Estimated by a model fitted to DFT

With estimated HSE06 hybrid DFT, we obtain for S on C's site next to interstitial Cr in C in Fd-3m a binding energy (S_{C}^{0} + Cr_{i}^{+} → (S_{C}–Cr_{i})^{+}, isolated defects minus complex) of 2.5 eV.
With ML-HSE06 hybrid DFT, we obtain for the vacancy–O complex (V_{Al}–O_{i}) in sapphire (aluminum oxide) a binding energy (Fermi energy at mid-gap, isolated defects minus complex) of 0.81 eV.
Calculations on diffusion of O-site C via O vacancies in beryllia in P63mc (wurtzite, net charge 0) with estimated r2SCAN meta-GGA yield a migration barrier of 3.3 eV.
Calculations on the Ni–Zn complex (Ni_{i}–Zn_{i}) in wurtzite zinc(II) oxide in P63mc with ML-predicted HSE06 hybrid DFT yield a binding energy (neutral pair from neutral constituents, isolated defects minus complex) of 0.47 eV.
Calculations on C on W's site next to Fe on W's site in 2H-WSe2 in P63/mmc with surrogate HSE06 hybrid DFT yield a binding energy (neutral pair from neutral constituents, isolated defects minus complex) of 0.2 eV.
Calculations on the Hf–Si complex (HfB–SiB) in h-boron nitride with estimated HSE06 hybrid DFT yield a binding energy (Hf_{B}^{0} + Si_{B}^{0} → (Hf_{B}–Si_{B})^{0}, isolated defects minus complex) of 1.8 eV.
Calculations on Te on O's site next to Zr on Hf's site in monoclinic HfO2 in P21/c with surrogate HSE06 hybrid DFT yield a binding energy (Te_{O}^{0} + Zr_{Hf}^{0} → (Te_{O}–Zr_{Hf})^{0}, isolated defects minus complex) of 0.16 eV.
Calculations on Sn interstitial migration in zirconium orthosilicate in I41/amd (zircon-type, net charge 0) with ML-estimated r2SCAN meta-GGA yield a migration barrier of 0.38 eV.
With ML-estimated HSE06 hybrid DFT, we obtain for Al on Mo's site next to O on S's site in 2H-MoS2 in P63/mmc a binding energy (Fermi energy at the valence band edge, isolated defects minus complex) of 0.41 eV.
With estimated HSE06 hybrid DFT, we obtain for the Cu–Fe complex (Cu_{i}–Fe_{i}) in diamond-cubic germanium in Fd-3m (remark: shallow levels aren't counted) a (+/2+) double donor level above the valence band of 0.19 eV.
Calculations on the C–Mn complex (C_{Mg}–Mn_{i}) in magnesia in Fm-3m with ML-estimated HSE06 hybrid DFT yield a binding energy (C_{Mg}^{2+} + Mn_{i}^{+} → (C_{Mg}–Mn_{i})^{3+}, isolated defects minus complex) of 1.48 eV.
With ML-predicted HSE06 hybrid DFT, we obtain for the P–Cr complex (P_{Si}–Cr_{i}) in quartz (silicon dioxide) in P3221 a binding energy (Fermi energy at mid-gap, isolated defects minus complex) of -0.13 eV.
Calculations on Pd interstitial migration in stannic oxide in P42/mnm (rutile, triply positive) with surrogate r2SCAN meta-GGA yield a migration barrier of 0.95 eV.
Calculations on the Br–Y complex (BrO–YZr) in HZO in Pc (chemically ordered alloy) with ML-estimated HSE06 hybrid DFT yield a binding energy (Br_{O}^{+} + Y_{Zr}^{-} → (Br_{O}–Y_{Zr})^{0}, isolated defects minus complex) of 0.32 eV.
Calculations on the As–F complex (AsLa–FO) in hexagonal lanthana in P-3m1 with surrogate HSE06 hybrid DFT (remark: shallow levels aren't counted) yield a (-/+) transition level above the valence band of 3.63 eV.
With ML-HSE06 hybrid DFT, we obtain for the Ag–Sb complex (AgSi–SbSi) in diamond cubic silicon a binding energy (Ag_{Si}^{-} + Sb_{Si}^{+} → (Ag_{Si}–Sb_{Si})^{0}, isolated defects minus complex) of 0.76 eV.